crystal; theory; remark; Young's modulus [GPa]
amorphous N82B10Ta8; ML-DFT-r2SCAN; "a learned potential made the glass; the modulus is about 15% above a fully relaxed glass's"; 56
amorphous Zr36Ti26Ta22Al16 oxide; ML-r2SCAN+rVV10; a learned potential made the glass; 123
a-Hf0.81Zr0.14Al0.05O1.97; ML-r2SCAN+rVV10; a learned potential made the glass; 150
amorphous Co65Fe19P16; ML-DFT-r2SCAN; "a learned potential made the glass; the modulus is about 15% above a fully relaxed glass's"; 159
amorphous Al94Sr6 oxynitride with 41% N; ML-r2SCAN+rVV10; a learned potential made the glass; 177
a-Al0.51Si0.45Na0.04O1.685; ML-r2SCAN+rVV10; a learned potential made the glass; 92
amorphous Ge55Ga25Al10Bi10 oxide; ML-r2SCAN+rVV10; a learned potential made the glass; 65
a-As0.47Sb0.31Se0.16S0.06; ML-r2SCAN+rVV10; a learned potential made the glass; 27.1